Predictions of a model fitted to DFT for materials that may not exist (not simulated directly).

ML-r2SCAN with HSE06's shift run on a-Si₀.₆₁B₀.₁₆Mg₀.₁₆Ti₀.₀₇O₀.₇₇₃N₀.₆₅₈ (remark: a learned potential made the glass; this method failed a lab check) finished: estimated Tauc gap = 3.74 eV
ML-r2SCAN with HSE06's shift run on a-Sb₅Te₈₄S₁₁ (remark: a learned potential made the glass; this method failed a lab check) finished: estimated Tauc gap = 0.49 eV
ML-r2SCAN with HSE06's shift run on a-(Al₂O₃)₀.₈₁₈(BaO)₀.₁₈₂ (remark: a learned potential made the glass; this method failed a lab check) finished: estimated Tauc gap = 5.65 eV
ML-r2SCAN with HSE06's shift run on amorphous Si71Hf29 oxide (remark: a learned potential made the glass; this method failed a lab check) finished: estimated Tauc gap = 6.28 eV
ML-r2SCAN with HSE06's shift run on a-(HfO₂)₀.₅₈(ZrO₂)₀.₂₃(TiO₂)₀.₁₅(SrO)₀.₀₄ (remark: a learned potential made the glass; this method failed a lab check) finished: estimated Tauc gap = 4.43 eV
ML-r2SCAN with HSE06's shift run on amorphous Te56In30Zn14 oxide (remark: a learned potential made the glass; this method failed a lab check) finished: estimated Tauc gap = 3.57 eV
ML-r2SCAN with HSE06's shift run on a-Ge₁₅As₅₅Se₃₀ (remark: a learned potential made the glass; this method failed a lab check) finished: estimated Tauc gap = 1.07 eV
ML-r2SCAN with HSE06's shift run on a-(Ta₂O₅)₀.₆(MgO)₀.₄ (remark: a learned potential made the glass; this method failed a lab check) finished: estimated Tauc gap = 4.77 eV
ML-r2SCAN with HSE06's shift run on amorphous Sb57Hf22Zn21 oxide (remark: a learned potential made the glass; this method failed a lab check) finished: estimated Tauc gap = 3.17 eV
ML-r2SCAN with HSE06's shift run on a-As₂₉Te₄₂S₂₉ (remark: a learned potential made the glass; this method failed a lab check) finished: estimated Tauc gap = 0.88 eV
ML-r2SCAN with HSE06's shift run on a-(HfO₂)₀.₈₈(BaO)₀.₀₈(SiO₂)₀.₀₄ (remark: a learned potential made the glass; this method failed a lab check) finished: estimated Tauc gap = 5.54 eV
ML-r2SCAN with HSE06's shift run on amorphous Ga9Zn3Te88 (remark: a learned potential made the glass; this method failed a lab check) finished: estimated Tauc gap = 0.58 eV
ML-r2SCAN with HSE06's shift run on amorphous As4Se96 (remark: a learned potential made the glass; this method failed a lab check) finished: estimated Tauc gap = 1.48 eV
ML-r2SCAN with HSE06's shift run on a-In₁₇Ge₄₈Se₃₅ (remark: a learned potential made the glass; this method failed a lab check) finished: estimated Tauc gap = 0.44 eV
ML-r2SCAN with HSE06's shift run on a-Ga₄₈Te₅₂ (remark: a learned potential made the glass; this method failed a lab check) finished: estimated Tauc gap = 1.04 eV
ML-r2SCAN with HSE06's shift run on a-(ZrO₂)₀.₉₃₆(Bi₂O₃)₀.₀₆₄ (remark: a learned potential made the glass; this method failed a lab check) finished: estimated Tauc gap = 4.47 eV